Estimates, from a fitted model

For each compound: ML-estimated average atomic volume [Å³]; ML-estimated rigidity modulus [GPa]; ML-estimated incompressibility [gigapascals]
CoGeH2O3: 10.4, 30.1, 60
HfIn10Os2 (Cmcm): 22, 43.7, 87
Ca4CeSc3O10: 13.3, 67, 131
Mn2TeO2F14: 13.4, 10.1, 14.9
DyOs2Ge2: 17.5, 61, 161
NaErSi: 23, 34.2, 52
EuRbP4O12: 13.8, 28.9, 48.2
Rb3NaFeCl6: 28, 9.9, 21.2
AgH8Si6IN2: 15.9, 11.2, 20.1
YbLuAu: 26, 23.4, 64
RuH5C3YBr5: 19.1, 7.0, 12.1
Rb2TcC2NF5: 18.1, 8.6, 20.5
AlN4PZn2: 10.5, 108, 196
SrPH12C5S2F6: 11.5, 5.8, 12.0
Zr3B2C4: 11.0, 159, 217
Co2Ge4S13Cu2: 20, 21.0, 37.4